Estimated by a model fitted to DFT

1. MgO in Fm-3m, 0 state of interstitial Sn, rock-salt: ML-estimated r2SCAN migration barrier 0.63 eV